AlGaN₂(0001)–Au₃Cu interface | ML-r2SCAN with HSE06 band edges (remark: this method failed a lab check) | Schottky barrier Φ_n: 1.67 eV
BiOTeIr₂ [P4/nmm] | ML-r2SCAN meta-GGA | bare plasma frequency ω_pl: 4.14 eV
crystalline WZrN₂/a-ZrO₂ interface | ML-r2SCAN meta-GGA (remark: a learned potential made the glass) | unrelaxed work of adhesion: 1.66 J/m²
CdS(101̄0)–Lu₅Si₃ interface | ML-r2SCAN meta-GGA | interfacial energy: -1.63 J/m²